Crystal & Method & Remark & Formation energy [eV/atom] \\
\hline
amorphous Mg67Si27Ti6 oxide & ML-r²SCAN & a learned potential made the glass & -2.93 \\
amorphous As28Te72 & ML-r2SCAN+D3 & a learned potential made the glass & 0.12 \\
amorphous Y55Si30Mg10Ti5 oxide & ML-r²SCAN & a learned potential made the glass & -3.44 \\
amorphous Al89La11 oxide & ML-r²SCAN & a learned potential made the glass & -3.20 \\
amorphous Al55Mg39Ta6 oxide & ML-r²SCAN & a learned potential made the glass & -3.02 \\
91.9SiO$_{2}$–8.1Ta$_{2}$O$_{5}$ glass (mol%) & ML-r²SCAN & a learned potential made the glass & -2.93 \\
amorphous Ge10S90 & ML-r2SCAN+D3 & a learned potential made the glass & -0.05 \\
32.1La$_{2}$O$_{3}$–47.3SiO$_{2}$–20.6Y$_{2}$O$_{3}$ glass (mol%) & ML-r²SCAN & a learned potential made the glass & -3.47 \\